Estimates from a network trained on simulations for materials that may not exist (not calculations):

HfO₂ with a Mg₃Re metal gate by ML-r2SCAN (remark: a learned potential made the glass) -> unrelaxed work of separation 1.97 J/m²
ZrO₂ with a SnHf metal gate by ML-r2SCAN (remark: a learned potential made the glass; this method failed a lab check) -> effective work function 3.75 eV
HfO₂(001) (tetragonal zirconia structure) covered by TiN(001) by ML-r²SCAN+rVV10 (remark: this method failed a lab check) -> work of separation 1.13 J/m²
PtCrAs (P-62m, hexagonal) by ML-r2SCAN -> formation energy -0.35 eV/atom